Calculated results with some random noise added

formula, space group, case, theory, remark, result
m-HfO2, -, S_O-V_Hf pair, approximate HSE06, S_O–v_Hf(0) can rearrange into a lower defect; S_O–v_Hf can rearrange into a lower defect; the host may rearrange around v_Hf(0), binding energy of the neutral pair 6.95 eV
sapphire (Al2O3), -, Cl on O's site next to La on Al's site, approximate HSE06, Cl_O–La_Al(-1) has rearranged away from the named sites; the host may rearrange around Cl_O–La_Al(-1); the host may rearrange around Cl_O(-1), binding energy at E_F = the conduction band's bottom 1.27 eV
wurtzite ZnO, P63mc, Ga on Zn's site next to In on Zn's site, approximate HSE06, -, neutral-state association energy -0.31 eV
β-Ga2O3, -, Fe_Ga-N_O complex, approximate HSE06, -, binding energy of the -1 complex -0.04 eV
zinc-blende GaP, -, first-neighbour pair formed by the V_P defect and the V_Ga defect, approximate HSE06, the host may rearrange around v_Ga–v_P(-4); v_Ga can rearrange into a lower defect; v_P can rearrange into a lower defect, binding energy associated with v_Ga(-3) + v_P(-1) → v_Ga–v_P(-4) 0.84 eV
bixbyite Y2O3, -, "complex of a H_i interstitial and an extra, interstitial O atom", approximate HSE06, -, binding energy of the complex formed via H_i(+1) + O_i(+1) → H_i–O_i(+2) 0.12 eV
bixbyite In2O3, Ia-3, C on O's site next to Mg on In's site, approximate HSE06, C_O–Mg_In(+5) may not be converged; C_O(+6) may not be converged, binding energy associated with C_O(+6) + Mg_In(-1) → C_O–Mg_In(+5) 3.57 eV
cuprite Cu2O, -, substitutional Na on the Cu site immediately neighbouring substitutional Na on the Cu site, approximate HSE06, -, pair binding energy for a Fermi level at mid-gap 0.01 eV
bulk 2H-WS2, -, substitutional Mo on the W site in the first coordination shell of the O_S substitutional defect, approximate HSE06, -, Fermi-level-dependent binding energy at the valence band's top 0.16 eV
c-Si, -, substitutional phosphorus on the silicon sublattice paired with a hydrogen atom at an interstitial site, approximate HSE06, -, binding energy (positive if they attract) (Fermi level at the valence band's top) -0.11 eV
4H-SiC, P63mc, Al at a site normally held by Si paired with a single P atom replacing Si at nearest-neighbour distance, approximate HSE06, -, complex binding energy for total charge 0 0.78 eV
α-quartz SiO2, -, Ga_Si substitutional defect and a single Ga atom replacing Si side by side, approximate HSE06, -, neutral-state association energy 0.68 eV
rhombohedral LaAlO3, -, Si on Al's site next to a vacancy of La, approximate HSE06, the host may rearrange around Si_Al–v_La(0), "complex binding energy, Si_Al(+1) + v_La(-1) → Si_Al–v_La(0) 0.01 eV"
monoclinic ZrO2, -, Mg_Zr-Sc_Zr complex, approximate HSE06, -, binding energy of the pair in charge state -1 0.41 eV
zinc-blende GaAs, F-43m, zinc replacing a gallium atom paired with an arsenic vacancy, approximate HSE06, v_As can rearrange into a lower defect, pair binding energy for a Fermi level at mid-gap 0.67 eV
wurtzite GaN, -, As_N-H_i pair, approximate HSE06, -, binding energy associated with As_N(0) + H_i(+1) → As_N–H_i(+1) 0.12 eV
zinc-blende ZnSe, -, Cl on Se's site next to In on Zn's site, approximate HSE06, -, binding energy (positive if they attract) (Fermi level at mid-gap) -0.02 eV
bixbyite Sc2O3, -, Zr_Sc substitutional defect and an empty O lattice site side by side, approximate HSE06, -, fixed-charge binding energy (q = +1) 0.07 eV
beta-Si3N4, P63/m, P occupying one Si site in the first coordination shell of the Si-on-N substitution, approximate HSE06, P_Si–Si_N(0) can rearrange into a lower defect; P_Si–Si_N can rearrange into a lower defect, binding energy of the neutral pair 5.17 eV
wurtzite AlN, P63mc, nearest-neighbor pair of a Be_Al substitution and a Be_Al substitution, approximate HSE06, -, "energy lowering upon pairing, Be_Al(-1) + Be_Al(-1) → Be_Al–Be_Al(-2) -0.66 eV"
HfZrO4, Pc, "substitutional Al on the Hf sublattice next to a N_O substitution, an ordered alloy", approximate HSE06, Al_Hf–N_O(+4) has rearranged away from the named sites; the host may rearrange around N_O(+5); N_O(+5) may not be converged, fixed-charge binding energy for Al_Hf(-1) + N_O(+5) → Al_Hf–N_O(+4) 3.36 eV
BN, F-43m, C replacing a N atom next to a Si atom occupying a B site, approximate HSE06, -, binding energy (positive if they attract) (C_N(-1) + Si_B(+1) → C_N–Si_B(0)) 1.03 eV
diamond, -, N occupying one C site in the first coordination shell of substitutional Sn on the C site, approximate HSE06, -, binding energy (positive if they attract) (N_C(+1) + Sn_C(0) → N_C–Sn_C(+1)) 1.41 eV
rutile SnO2, -, Ga on Sn's site next to In on Sn's site, approximate HSE06, -, binding energy with the Fermi level at mid-gap -0.12 eV
rutile GeO2, -, nearest-neighbor pair of fluorine on the oxygen site and a F_O substitution, approximate HSE06, -, binding energy (positive if they attract) (F_O(+1) + F_O(+1) → F_O–F_O(+2)) -0.56 eV
"SiGe, ordered as zinc blende (the real alloy is random)", -, Sn on Ge's site next to interstitial F, approximate HSE06, Sn_Ge(0) can rearrange into a lower defect; F_i(+1) can rearrange into a lower defect; F_i can rearrange into a lower defect, binding energy of the pair in charge state +1 0.23 eV
bulk 2H-WSe2, -, Mo_W-P_Se complex, approximate HSE06, -, neutral-state association energy -0.21 eV
ZrSiO4, I41/amd, nearest-neighbor pair of a vacant zirconium site and a V_O vacancy, approximate HSE06, v_Zr(-4) may not be converged, "energy lowering upon pairing, v_O(+2) + v_Zr(-4) → v_O–v_Zr(-2) 4.02 eV"